| compound | functional | remark | effective work function of the metal on the dielectric [eV] |
|---|---|---|---|
| crystalline W3TaN4/HfO2 interface | ML-r2SCAN | a learned potential made the glass; this method failed a lab check | 4.75 |